Surrogate-model predictions

We ran ML-r2SCAN+rVV10 on a film of pyrochlore Bi₂Ir₂O₇(100) on pyrochlore Ca₂Ta₂O₇(100) (remark: this method failed a lab check: work of separation) and found that its work of separation is 1.7 J/m².
When CuZn(110) in contact with ZrO₂(100) (polar orthorhombic hafnia structure) is calculated with ML-r2SCAN+rVV10 (remark: this method failed a lab check: a work of adhesion's change between two substrates), the work of separation is 1 J/m².
We ran ML-r2SCAN+rVV10 on a film of orthorhombic HfTe₅(010) on chalcopyrite-type CuPN₂(100) (remark: this method failed a lab check: work of separation) and found that its work of separation is 0.5 J/m².
We ran ML-r2SCAN+rVV10 on a film of cubic NiMnSb(111) on cubic Mo₃Si(111) and found that its work of separation is 4.5 J/m².
When a film of hexagonal Nb₂AlC(0001) on orthorhombic YGe₃(001) is calculated with ML-r2SCAN+rVV10, the work of separation is 3.8 J/m².
When a film of rock-salt TbTe(100) on γ′-Cu₃Al(021) is calculated with ML-r2SCAN+rVV10, the work of separation is 1.5 J/m².
When Mo(110) in contact with Ti₅Si₃(101̄0) (Mn5Si3 structure) is calculated with ML-r2SCAN+rVV10 (remark: this method has passed no lab check, and failed one on pairs that react), the work of separation is 4.6 J/m².
When a film of hexagonal WN(101̄2) on hexagonal MoSe₂(0001) is calculated with ML-r2SCAN+rVV10 (remark: this method failed a lab check: work of separation), the work of separation is 1.3 J/m².
We ran ML-r2SCAN+rVV10 on a film of tetragonal CoPt(101) on tetragonal W₂B(101) and found that its work of separation is 4.4 J/m².
We ran ML-r2SCAN+rVV10 on a film of tetragonal Nb₄O₅(100) on fcc Rh(110) and found that its work of separation is 4.4 J/m².
We ran ML-r2SCAN+rVV10 on a film of cubic TmMg(100) on rhombohedral HgIn(101̄4) and found that its work of separation is 2.6 J/m².
We ran ML-r2SCAN+rVV10 on a film of anti-ThCr2Si2-type La₂BiO₂(103) on L10 MnPt(101) and found that its work of separation is 1.6 J/m².
When Al(111) on La-ended La2SiO5(010) (X1 oxyorthosilicate structure) is calculated with ML-r2SCAN+rVV10 (remark: this method failed a lab check: a work of adhesion's change between two substrates), the work of separation is 1.3 J/m².
When a film of fcc Ni(111) on tetragonal V₅Si₃(110) is calculated with ML-r2SCAN+rVV10, the work of separation is 4.6 J/m².
We ran ML-r2SCAN+rVV10 on Im-3m Fe(110) on P6422 TaSi2(10-10) and found that its work of separation is 3.9 J/m².
We ran ML-r2SCAN+rVV10 on a film of hexagonal Re(0001) on α2-Ti₃Al(0001) and found that its work of separation is 5.2 J/m².
We ran ML-r2SCAN+rVV10 on a film of tetragonal Ti₂N(110) on cubic Ir(110) and found that its work of separation is 6.8 J/m².
When a film of B2 TiRe(110) on orthorhombic Rh₂S₃(010) is calculated with ML-r2SCAN+rVV10 (remark: this method failed a lab check: work of separation), the work of separation is 4.1 J/m².
We ran ML-r2SCAN+rVV10 on Im-3m Nb(100) on I4/mcm CsN3(100) (remark: this method failed a lab check: work of separation) and found that its work of separation is 1.2 J/m².
When a film of tetragonal Nb₃B₂(100) on A15 Cr₃Si(110) is calculated with ML-r2SCAN+rVV10, the work of separation is 5.9 J/m².
When Fm-3m TbTe(100) on I-4 BAsO4(100) is calculated with ML-r2SCAN+rVV10 (remark: this method failed a lab check: work of separation), the work of separation is 1.4 J/m².
We ran ML-r2SCAN+rVV10 on P42/n Zr3Si(100) on Fm-3m Ca(100) and found that its work of separation is 1.8 J/m².
When a film of tetragonal SrGa₄(103) on tetragonal Sr₄P₂O(110) is calculated with ML-r2SCAN+rVV10 (remark: this method failed a lab check: work of separation), the work of separation is 0.9 J/m².
We ran ML-r2SCAN+rVV10 on a film of bcc Cs(100) on sulvanite-type Cu₃TaTe₄(100) (remark: this method failed a lab check: work of separation) and found that its work of separation is 0.9 J/m².